Surrogate-model predictions

ML-estimated r2SCAN+rVV10 gives Fm-3m ScSb(100) on Fd-3m PrMg2(100) a work of separation per unit area of 1.67 J m-2.